Approximate values from a learned model for possibly hypothetical materials (not calculations)

At the ML-r2SCAN+rVV10 with HSE06 band edges level, the In(101) [I4/mmm]/Sb2Se3(100) [Pnma] interface (remark: this method failed a lab check) shows a φBn of 0.2 eV.
At the ML-r2SCAN+rVV10 with HSE06 band edges level, P-3m1 Zr5Te6(11-20) on P-3m1 BaMg2P2(0001) (remark: this method failed a lab check) shows a φBn of 0.3 eV.
At the ML-r2SCAN+rVV10 with HSE06 band edges level, the ScAl3(110) [Pm-3m]/Gd2Ti2O7(110) [Fd-3m] interface (remark: this method failed a lab check; 4f levels left out) shows a φBn of 0.5 eV.
At the ML-r2SCAN+rVV10 with HSE06 band edges level, I-4 Ni3P(100) on I-42d CuAsN2(101) (remark: this method failed a lab check) shows a φBn of 0.7 eV.
According to ML-r2SCAN+rVV10 with HSE06 band edges, P4/mmm NbIr(101) on R-3c CaCO3(10-14) (remark: this method failed a lab check) has a φBn of 2.9 eV.
According to ML-r2SCAN+rVV10 with HSE06 band edges, P213 CoSi(111) on P63/mmc Li3P(0001) (remark: this method failed a lab check) has a φBn of 0.2 eV.
At the ML-r2SCAN+rVV10 with HSE06 band edges level, the Sb2Te(0001) [P-3m1]/GaAsO4(01-12) [P3_121] interface (remark: this method failed a lab check) shows a φBn of 1.2 eV.
According to ML-r2SCAN+rVV10 with HSE06 band edges, C2/m Ni3Sn4(001) on Fm-3m SnF3(110) (remark: this method failed a lab check) has a φBn of 1.3 eV.
According to ML-r2SCAN+rVV10 with HSE06 band edges, the TiTc(100) [Pm-3m]/Cu2O(111) [Pn-3m] interface (remark: this method failed a lab check) has a φBn of 0.8 eV.
At the ML-r2SCAN+rVV10 with HSE06 band edges level, C2/m CoGe(001) on I4/mmm Bi2O2Te(112) (remark: this method failed a lab check) shows a φBn of -0.4 eV.
At the ML-r2SCAN+rVV10 with HSE06 band edges level, the Ir(110) [Fm-3m]/LaCuO2(01-12) [R-3m] interface (remark: this method failed a lab check) shows a φBn of 1.9 eV.
At the ML-r2SCAN+rVV10 with HSE06 band edges level, the Pt6Si5(001) [P2_1/m]/La2SiO5(10-1) [P2_1/c] interface (remark: this method failed a lab check) shows a φBn of 2.6 eV.
According to ML-r2SCAN+rVV10 with HSE06 band edges, Pm-3m Ti3AlN(100) on Pbcm PbO(100) (remark: this method failed a lab check) has a φBn of 0.3 eV.
At the ML-r2SCAN+rVV10 with HSE06 band edges level, Fm-3m Pt(111) on Immm Na2PtO2(001) (remark: this method failed a lab check) shows a φBn of 2.5 eV.
According to ML-r2SCAN+rVV10 with HSE06 band edges, the Hf2S(0001) [P6_3/mmc]/Sr2TiO4(001) [I4/mmm] interface (remark: this method failed a lab check) has a φBn of -0.2 eV.
At the ML-r2SCAN+rVV10 with HSE06 band edges level, R-3m PdCoO2(0001) on P-3m1 ZrS2(0001) (remark: this method failed a lab check) shows a φBn of 0.2 eV.
According to ML-r2SCAN+rVV10 with HSE06 band edges, Im-3m W(100) on R-3m NaN3(01-12) (remark: this method failed a lab check) has a φBn of 1.9 eV.
According to ML-r2SCAN+rVV10 with HSE06 band edges, the PrPt2(110) [Fd-3m]/HgCdO2(11-1) [C2/m] interface (remark: this method failed a lab check; 4f levels left out) has a φBn of -0.1 eV.
According to ML-r2SCAN+rVV10 with HSE06 band edges, the YAg(110) [Pm-3m]/Ge2As2Te5(0001) [P-3m1] interface (remark: this method failed a lab check) has a φBn of 0.0 eV.
According to ML-r2SCAN+rVV10 with HSE06 band edges, Fm-3m GdSb(100) on R-3m Ba3Nb2O8(0001) (remark: this method failed a lab check; 4f levels left out) has a φBn of 1.8 eV.
At the ML-r2SCAN+rVV10 with HSE06 band edges level, the VB(010) [Cmcm]/WS2(0001) [P6_3/mmc] interface (remark: this method failed a lab check) shows a φBn of 0.5 eV.
According to ML-r2SCAN+rVV10 with HSE06 band edges, the MoP(0001) [P-6m2]/SiO2(10-10) [P3_221] interface (remark: this method failed a lab check) has a φBn of 3.4 eV.
According to ML-r2SCAN+rVV10 with HSE06 band edges, the Al(110) [Fm-3m]/AgGaTe2(103) [I-42d] interface (remark: this method failed a lab check) has a φBn of 0.6 eV.
According to ML-r2SCAN+rVV10 with HSE06 band edges, Fm-3m Cu(110) on Pa-3 MgSe2(100) (remark: this method failed a lab check) has a φBn of 1.6 eV.